| Formula | Symmetry | Theory | Specific surface energy [J/m2] |
|---|---|---|---|
| trigonal Sm₂O₂Se (0001) surface | P-3m1, no. 164 | ML-r2SCAN+rVV10 | 1.21 |
| tetragonal BaSr₂F₆ (110) surface | P4₂/mnm, no. 136 | ML-DFT (r2SCAN) | 0.43 |
| tetragonal Ga₂GePo (001) surface | I-42d, no. 122 | ML-r2SCAN+rVV10 | 0.79 |
| trigonal TbAl₂Ge₂ (0001) surface | P-3m1, no. 164 | ML-DFT (r2SCAN) | 0.80 |
| hexagonal Hf₅Bi (10-10) surface | P-62m, no. 189 | ML-DFT (r2SCAN) | 1.32 |
| hexagonal SmAuGe (10-10) surface | P6₃mc, no. 186 | ML-DFT (PBEsol) | 1.54 |
| rhombohedral In₄Sn₄BiP₆ (11-23) surface | R-3m, no. 166 | ML-DFT (r2SCAN) | 0.48 |
| tetragonal PdPt₂ (103) surface | I4/mmm, no. 139 | ML-DFT (r2SCAN) | 1.71 |
| triclinic CoMgF₅ (1-10) surface | P-1, no. 2 | ML-DFT (r2SCAN) | 0.51 |
| monoclinic Hf₁₈Mo₈B₃ (10-2) surface | C2/m, no. 12 | ML-DFT (r2SCAN) | 2.34 |
| monoclinic Pd₄Au₅ (13-1) surface | C2/m, no. 12 | ML-DFT (r2SCAN) | 1.24 |
| cubic V₃Mg₂N (110) surface | P4₁32, no. 213 | ML-DFT (r2SCAN) | 1.77 |